Surrogate-model predictions

monoclinic ZrO2 in P21/c, Hf_Zr substitutional defect in the first coordination shell of Ca occupying one Zr site
functional: estimated HSE06
binding energy (positive if they attract) (Ca_Zr(0) + Hf_Zr(0) → Ca_Zr–Hf_Zr(0)): 0.02 eV

germanium, tin on the germanium site paired with an extra, interstitial nitrogen atom
functional: ML-estimated HSE06
pair binding energy at total charge -1: 0.08 eV

C in Fd-3m, P_C-Li_i pair
functional: estimated HSE06
binding energy (positive if they attract) (Fermi level at the conduction band's bottom): 2.37 eV

BN in F-43m, Re on B's site next to Sn on B's site
functional: estimated HSE06
binding energy for E_F pinned at the valence band's top: -1.4 eV

zinc-blende GaAs, Be on Ga's site next to interstitial C
functional: ML-predicted HSE06
neutral binding energy: 1.22 eV

polar orthorhombic HfO2, magnesium in place of one hafnium atom paired with nickel at a hafnium site
functional: estimated HSE06
reaction energy gain for Mg_Hf(0) + Ni_Hf(0) → Mg_Hf–Ni_Hf(0): 1.36 eV

wurtzite AlN, Ca on Al's site next to Sn on Al's site
functional: ML-HSE06
binding energy of the pair in charge state 0: 0.53 eV

β-Si3N4 in P63/m, Na_i defect directly beside Lu at a site normally held by Si
functional: ML-predicted HSE06
E_B (neutral): 5.34 eV

α-quartz SiO2, Cu_i defect and an interstitial F atom side by side
functional: estimated HSE06
binding energy evaluated at the valence band's top: -0.33 eV

hexagonal La2O3, substitutional In on the La site and one O atom in an interstitial position side by side
functional: estimated HSE06
energy released by the reaction In_La(0) + O_i(+2) → In_La–O_i(+2): 0.33 eV

Si2N2O in Cmc21, N on O's site next to Sn on Si's site
functional: surrogate HSE06
binding energy (positive if they attract) (N_O(+1) + Sn_Si(0) + h⁺ → N_O–Sn_Si(+2)): 0.79 eV

fluorite CaF2, O on the F sublattice next to Li at a site normally held by Ca
functional: ML-predicted HSE06
fixed-charge binding energy for Li_Ca(-1) + O_F(+1) → Li_Ca–O_F(0): 1.24 eV